ML estimates for known or invented materials.

- LiAlTc4O10 (space group P-1): ML-r²SCAN optical permittivity ε_opt 7.32
- K4In3CuH24Ru4 (space group P312, no. 149): ML-HSE06+D3 optical permittivity ε_opt 3.65
- Mn2Fe2GeMo (space group Pmma): ML-r²SCAN shear elastic modulus 66 GPa
- amorphous silicon magnesium oxynitride (Si0.8Mg0.2O0.844N0.637): ML-r²SCAN (remark: a learned potential made the glass) DC dielectric constant 7.25